Estimates for ideal, clean interfaces

{"formula": "Pnma Ni2Si(001) on C2/m Ga4GeO8(20-1)", "xc": "ML-estimated r²SCAN+rVV10", "remark": "this method failed a lab check: work of separation", "ideal work of separation [J m-2]": 0.87}
{"formula": "Co2FeAl(110)/SrTl(110) stack", "xc": "ML-estimated r²SCAN+rVV10", "ideal work of separation [J m-2]": 2.18}
{"formula": "Pm-3m Ti3AlC(110) on Pm-3m LaZn(110)", "xc": "ML-estimated r²SCAN+rVV10", "ideal work of separation [J m-2]": 2.78}
{"formula": "LaTaO4(100)/CaZrO3(100) stack", "xc": "ML-estimated r²SCAN+rVV10", "ideal work of separation [J m-2]": 1.5}
{"formula": "Pd4Se(100)/cubic LaAlO3(110) stack", "xc": "ML-estimated r²SCAN+rVV10", "remark": "this method failed a lab check: work of separation", "ideal work of separation [J m-2]": 1.55}
{"formula": "RbTmO2(10-14)/RbSmSe2(10-14) stack", "xc": "ML-estimated r²SCAN+rVV10", "ideal work of separation [J m-2]": 0.66}
{"formula": "Fm-3m Cu(100) on Fm-3m PbTe(100)", "xc": "ML-estimated r²SCAN+rVV10", "remark": "this method failed a lab check: work of separation", "ideal work of separation [J m-2]": 1.4}
{"formula": "Pm-3m Ti3AlC(100) on Cmcm LaRh(001)", "xc": "ML-estimated r²SCAN+rVV10", "ideal work of separation [J m-2]": 2.64}
{"formula": "Fm-3m TiN(100) on I4/mmm TiH2(112)", "xc": "ML-estimated r²SCAN+rVV10", "ideal work of separation [J m-2]": 2.72}
{"formula": "DyH2(110)/YNi2(111) stack", "xc": "ML-estimated r²SCAN+rVV10", "ideal work of separation [J m-2]": 2.17}
{"formula": "Ni3N(0001)/BaAg2(011) stack", "xc": "ML-estimated r²SCAN+rVV10", "ideal work of separation [J m-2]": 2.33}
{"formula": "NdSe(100)/Cs(100) stack", "xc": "ML-estimated r²SCAN+rVV10", "ideal work of separation [J m-2]": 0.34}
{"formula": "Ca3GeO(011)/MgCl2(0001) stack", "xc": "ML-estimated r²SCAN+rVV10", "ideal work of separation [J m-2]": 0.27}
{"formula": "VP(10-10)/ZnRh2O4(100) stack", "xc": "ML-estimated r²SCAN+rVV10", "remark": "this method failed a lab check: work of separation", "ideal work of separation [J m-2]": 2.66}
{"formula": "GeSe(100)/InSbS3(001) stack", "xc": "ML-estimated r²SCAN+rVV10", "ideal work of separation [J m-2]": 0.29}
{"formula": "Pt2Si(112)/TaO2(110) stack", "xc": "ML-estimated r²SCAN+rVV10", "ideal work of separation [J m-2]": 1.48}